According to ML-r2SCAN+rVV10, the Au (111)/C49-type HfSi2 (101) interface (remark: this method failed a lab check) has an interfacial work of separation of 2.50 J/m^2.
According to ML-r2SCAN+rVV10, the Au (111)/Ga-ended 211 MAX-type Ti2GaC (0001) interface (remark: this method failed a lab check) has an interfacial work of separation of 2.54 J/m^2.
According to ML-r2SCAN+rVV10, the Li (110)/rock salt-type LiF (001) interface (remark: this method failed a lab check) has an interfacial work of separation of 0.22 J/m^2.
According to ML-r2SCAN+rVV10, the Ir (001)/S-ended 211 MAX-type Ti2SC (0001) interface (remark: this method failed a lab check) has an interfacial work of separation of 2.76 J/m^2.
According to ML-r2SCAN+rVV10, the Ir (111)/anti-CdI2-type Nb2C (01−12) interface (remark: this method failed a lab check) has an interfacial work of separation of 4.49 J/m^2.
According to ML-r2SCAN+rVV10, the Pt (111)/Ti-ended 211 MAX-type Ti2AlC (0001) interface (remark: this method failed a lab check) has an interfacial work of separation of 6.23 J/m^2.
At the ML-r2SCAN+rVV10 level, the Sr (001)/orthorhombic perovskite-type SrHfO3 (001) interface (remark: this method failed a lab check) shows an interfacial work of separation of 0.98 J/m^2.
At the ML-r2SCAN+rVV10 level, Pt(001) on NiGe(210) (MnP structure) (remark: this method failed a lab check) shows an interfacial work of separation of 3.59 J/m^2.
At the ML-r2SCAN+rVV10 level, the Zn (0001)/Nb-ended 211 MAX-type Nb2AlC (0001) interface (remark: this method failed a lab check) shows an interfacial work of separation of 3.51 J/m^2.
At the ML-r2SCAN+rVV10 level, Fe(110) on YAlO3(100) (orthorhombic perovskite structure) (remark: this method failed a lab check) shows an interfacial work of separation of 1.74 J/m^2.
According to ML-r2SCAN+rVV10, the Pb (001)/Si-ended caesium chloride-type RuSi (111) interface (remark: this method failed a lab check) has an interfacial work of separation of 1.46 J/m^2.
At the ML-r2SCAN+rVV10 level, the Ni (001)/FeSi-type RhSi (110) interface (remark: this method failed a lab check) shows an interfacial work of separation of 3.95 J/m^2.